Properties predicted by machine learning for materials that may not exist (not first-principles results)

[ML-DFT (r2SCAN)] Al5Au3Bi3Ga [P2/m]: plasma frequency ωp = 5.08 eV
[ML-DFT (r2SCAN)] PbTi/a-HfO2 stack, interfacial oxygen 7 nm⁻² (remark: a learned potential made the glass): unrelaxed interfacial separation energy per unit area = 3.43 J/m²
[ML-DFT (r2SCAN)] As3Dy4Se [I4/mmm], (100) slab: H adsorption energy (r2SCAN) = 0.57 eV
[ML-hybrid DFT (HSE06)] F3MnRb [Pm-3m], (111) slab, from the bulk band edges: IP = 6.06 eV